Compound & Symmetry & Method & ΔH$_f$ [eV per atom] \\
\hline
KC$_4$N$_3$ & P-1 & ML-r2SCAN & 0.06 \\
ScSn$_3$ & I-42d & ML-r2SCAN+rVV10 & -0.28 \\
Na$_7$SbO$_6$ & R3 & ML-HSE06 & -1.46 \\
Hg$_3$BeSe$_4$ & I-42m & ML-r2SCAN & -0.41 \\
FrHNO$_3$F & P2$_1$/c & ML-r2SCAN & -1.17 \\
Ti15Be10Cr3Tc2 & C2221 & ML-r2SCAN & -0.16 \\
SrHgAl & Imm2 & ML-r2SCAN & -0.47 \\
SrLiCuWO$_6$ & I4$_1$/a & ML-r2SCAN+U & -2.12 \\
CaGeCl4 & P21/c & ML-r2SCAN+U & -1.81 \\
Nd$_2$Sn$_3$S$_9$ & P-1 & ML-r2SCAN & -1.13 \\
TaTiIn$_2$ & P4/mmm & ML-r2SCAN & -0.08 \\
Zr$_9$V$_5$N$_{10}$ & Cmmm & ML-r2SCAN & -1.61 \\
Ca$_3$MoO$_6$ & P2$_1$/c & ML-HSEsol & -2.81 \\
Zn$_3$In$_2$O$_6$ & C2 & ML-r2SCAN+rVV10 & -1.72 \\
CaGa2Te2Se2 & P1 & ML-r2SCAN+rVV10 & -0.95 \\
SnTaO$_4$ & Cm & ML-HSE06 & -2.28 \\
Zn$_2$TiIn & P4/mmm & ML-r2SCAN & -0.21 \\
Co4Ni8Rh & C2/m & ML-r2SCAN & 0.01 \\
MnAu$_4$ & I4/m & ML-r2SCAN & -0.19 \\
Pb$_2$BaMoO$_6$ & P-1 & ML-r2SCAN & -2.07 \\
Mg$_{21}$Mn$_7$Cu$_2$Si$_2$ & Amm2 & ML-r2SCAN & 0.01 \\
Sr$_7$Lu$_4$Fe$_9$Te$_3$I$_3$O$_{22}$ & P-1 & ML-r2SCAN & -2.33 \\
Ra$_2$PBr & R-3m & ML-r2SCAN & -1.71 \\
InPtAu$_2$ & I4/mmm & ML-r2SCAN & -0.23 \\